## Sr2Rh3RuSn4 (space group P-4m2)
ML-DFT (r2SCAN) results
reflectance at a wavelength of 650 nm: 58.5 %

## Ba3Ga4Fe2 (space group C2/m)
ML-DFT (r2SCAN) results
reflectance at a wavelength of 650 nm: 47.7 %